Within ML-r2SCAN+rVV10 shifted to the HSE06 gap, K2Tl2ZnCl6 [C2/m] is found to have a long-wavelength refractive-index anisotropy of 0.06.

GeAsP [Pm] was studied in ML-r2SCAN+rVV10, where its zero-point energy equals 40 meV/atom.

Sc3NiAl3Sn2 [P-62m] was studied in ML-r2SCAN meta-GGA, where its reflectance (λ = 633 nm) equals 51 %.

YPd2V2 [P21/m] was studied in ML-r2SCAN meta-GGA, where its imaginary dielectric function ε2 (interband only) at 0.75 eV equals 50.

CaKFeMoO6 [P1] was studied in ML-r2SCAN+U shifted to the HSE06 gap, where its long-wavelength refractive-index anisotropy equals 0.03.

Within ML-r2SCAN+rVV10, Cs4InGaTe2As2 [Pmna] is found to have a vibrational free energy at 50 K of 14 meV/atom.

Within ML-r2SCAN and HSE06, KY5O8 [C2/m] is found to have an IIR of the strongest band of 2223 km/mol.

Within ML-r2SCAN+rVV10, Ba2BiLuO6 [Fm-3m] is found to have a magnetic moment of 0.00 μB per atom.

Within ML-HSE06 hybrid DFT, SrLuCuSe3 [Cmcm] is found to have a predicted band gap including spin-orbit coupling of 1.9 eV.

Within ML-r2SCAN meta-GGA, Nb9Mn7 [Pm-3m] is found to have a Pugh ratio (K/G) of 2.4.

Within ML-r2SCAN+rVV10, ZnIn2TeSe3 [P1] (at 300 K) is found to have a thermal diffusivity of the lattice of 3.2 mm²/s.

Within ML-r2SCAN meta-GGA, TaCuNi [P-6m2] is found to have an imaginary dielectric function ε2 (interband only) at 3 eV of 19.

Within ML-r2SCAN+rVV10, HgCl2O8 [P-3] is found to have an electron effective mass in the ab plane of 0.8 m₀.

ordered Ba0.25Ca0.75Mg2 [R3m] was studied in ML-r2SCAN meta-GGA, where its Pugh ratio (K/G) equals 1.6.

Within ML-r2SCAN meta-GGA, Y2Ga2Si3 [Cmcm] is found to have a minimum Drude plasma frequency over polarization directions of 3.0 eV.

CsCa12Ti4O18(SeO4)2F [R-3m] was studied in ML-r2SCAN shifted to the HSE06 gap, where its threshold energy for direct absorption of 10 per micrometer equals 5.5 eV.